Estimated by a model fitted to DFT

Within ML-predicted HSE06, substitutional Re on the Ga site adjacent to the O monovacancy in β-Ga2O3 (remark: shallow levels aren't counted) is found to have a transition level above valence band (+2/+1) of 2.42 eV. Within ML-estimated HSE06, Fe occupying one Si site and Nb on the Si sublattice side by side in β-Si3N4 (remark: shallow levels aren't counted) is found to have a transition level for +1/0 relative to the VBM of 0.58 eV. Hf on Ga's site next to O on As's site in zinc-blende GaAs (space group F-43m) was studied in ML-predicted HSE06 (remark: shallow levels aren't counted), where its E(+2/0) − E_VBM equals 0.43 eV. Within surrogate HSE06, the 1NN complex of Cl substituting for N with a vacancy left by a missing N atom in wurtzite AlN (remark: shallow levels aren't counted) is found to have a transition level above valence band (+2/+1) of 3.53 eV. A nearest-neighbor pair of fluorine in place of one nitrogen atom and silver at a boron site in BN (space group F-43m) was studied in ML-estimated HSE06 (remark: shallow levels aren't counted), where its +1/0 level, VBM-referenced equals 1.35 eV. Within ML-predicted HSE06, the 1NN complex of an extra Ni atom between lattice sites with Fe occupying one In site in zinc-blende InP (remark: shallow levels aren't counted) is found to have a +1/0 level relative to the VBM of 0.65 eV. The Cd_Si-Sr_Si pair in sinoite (Si2N2O) was studied in surrogate HSE06 (remark: shallow levels aren't counted), where its transition level above valence band (0/-1) equals 1.78 eV. Sn occupying one Si site as a nearest neighbour of Ge substituting for C in 4H-SiC (space group P63mc) was studied in estimated HSE06 (remark: shallow levels aren't counted), where its transition level for +1/0 relative to the VBM equals 0.5 eV. One C atom in an interstitial position as a nearest neighbour of O on the Ti sublattice in rutile TiO2 (space group P42/mnm) was studied in ML-estimated HSE06 (remark: shallow levels aren't counted), where its +6/+4 ionization level above the VBM equals 0.55 eV. Within ML-estimated HSE06, the 1NN complex of the V_O defect with the Sb_Zr substitutional defect in HfZrO4 (space group Pc) (an ordered alloy) (remark: shallow levels aren't counted) is found to have a transition level above valence band (+1/-1) of 4.17 eV. A complex of Mg substituting for W and a single Sc atom replacing W at nearest-neighbour separation in bulk 2H-WSe2 was studied in ML-estimated HSE06 (remark: shallow levels aren't counted), where its transition level for -1/-2 relative to the VBM equals 0.76 eV. The Zn-on-Ge substitution with one Be atom in place of a host Ge atom as its nearest neighbour in diamond-cubic Ge was studied in estimated HSE06 (remark: shallow levels aren't counted), where its ε(-2/-3) referenced to the valence band edge equals 0.41 eV.